Machine-learning estimates, not calculations

Q: What does ML-estimated r²SCAN+rVV10 give for P21212 Pd7Se4(010) on Fd-3m HfMo2(100)?
A: The work of separation (WoS) is 4.24 J/m².

Q: What does ML-estimated r²SCAN+rVV10 give for Pm-3m LaMg(100) grown on P4/mbm Hf3Si2(111)?
A: The work of separation (WoS) is 2.47 J/m².

Task: estimate the ML-estimated r²SCAN+rVV10 result for Pm-3m YPt3(111) grown on Fm-3m potassium hexachloropalladate(IV) (111) (remark: this method failed a lab check: work of separation).
Answer: work of separation (WoS) 1.47 J/m²

Task: estimate the ML-estimated r²SCAN+rVV10 result for P-6m2 zirconium monotelluride (10-10) grown on P-42m AgIn5Se8(001) (remark: this method failed a lab check: work of separation).
Answer: work of separation (WoS) 0.3 J/m²

Q: What does ML-estimated r²SCAN+rVV10 give for the gallium(010)/B-terminated scandium diboride (0001) (aluminium diboride type) interface (remark: this method has passed no lab check, and failed one on pairs that react)?
A: The interfacial cleavage energy is 3.13 J/m².

Task: estimate the ML-estimated r²SCAN+rVV10 result for P63/mmc Ti3SiC2(0001) on R-3m Pt3Te4(0001).
Answer: work of separation (WoS) 2.78 J/m²

Q: What does ML-estimated r²SCAN+rVV10 give for C2/m Nb6C5(110) grown on P63mc cadmium selenide (10-10) (remark: this method failed a lab check: work of separation)?
A: The work of separation (WoS) is 1.69 J/m².

Task: estimate the ML-estimated r²SCAN+rVV10 result for Fm-3m yttrium dodecaboride (110) grown on Pm-3m Sc3InN(100).
Answer: work of separation (WoS) 3.62 J/m²

Task: estimate the ML-estimated r²SCAN+rVV10 result for Ima2 barium indate (100) grown on Cmc21 barium zinc fluoride (010).
Answer: work of separation (WoS) 0.79 J/m²

Task: estimate the ML-estimated r²SCAN+rVV10 result for P42/mnm chromium dioxide (110) grown on Fm-3m nickel(110).
Answer: work of separation (WoS) 1.8 J/m²

Task: estimate the ML-estimated r²SCAN+rVV10 result for Cmce Ga(001) on Fd-3m Ge(110) (remark: this method failed a lab check: work of separation).
Answer: work of separation (WoS) 1.46 J/m²

Q: What does ML-estimated r²SCAN+rVV10 give for I-42d silica(110) grown on P42/nmc mercuric iodide (001)?
A: The work of separation (WoS) is 0.74 J/m².